Neural-network predictions:

With ML-r2SCAN+rVV10 and r2SCAN, we obtain for triclinic MgPb3S3Sc2Se4 [No. 2] a highest polar LO phonon frequency of 336 cm⁻¹.
With ML-r2SCAN and r2SCAN+rVV10, we obtain for rhombohedral Ge2S6Zn2 [No. 148] a highest polar LO phonon frequency of 396 cm⁻¹.
Calculations on alpha-gallium germanium telluride with ML-r2SCAN and r2SCAN+rVV10 yield a highest polar LO phonon frequency of 267 cm⁻¹.
With ML-r2SCAN meta-GGA, we obtain for rhombohedral C3Gd2N6 [No. 167] a highest polar LO phonon frequency of 2256 cm⁻¹.
Calculations on Cu2InGaO5 [P63/mmc] with ML-r2SCAN meta-GGA yield a highest polar LO phonon frequency of 701 cm⁻¹.
Calculations on tetragonal Ag2Se4W [No. 111] with ML-r2SCAN and r2SCAN+rVV10 yield a highest polar LO phonon frequency of 283 cm⁻¹.
With ML-r2SCAN+U and HSE06, we obtain for NaYCo6F16 [I422] a highest polar LO phonon frequency of 539 cm⁻¹.
With ML-r2SCAN meta-GGA, we obtain for InGa2N3 [Cmc21] a highest polar LO phonon frequency of 716 cm⁻¹.
With ML-r2SCAN+rVV10 and r2SCAN, we obtain for monoclinic CaS2Sc2Se2 [No. 10] a highest polar LO phonon frequency of 369 cm⁻¹.
Calculations on triclinic Ba2Ge3O10Si [No. 1] with ML-r2SCAN meta-GGA yield a highest polar LO phonon frequency of 1047 cm⁻¹.
Calculations on hexagonal thallium(III) selenide [No. 169] with ML-r2SCAN+rVV10 and r2SCAN yield a highest polar LO phonon frequency of 210 cm⁻¹.
With ML-r2SCAN and r2SCAN+rVV10, we obtain for FrH [Cmcm] a highest polar LO phonon frequency of 809 cm⁻¹.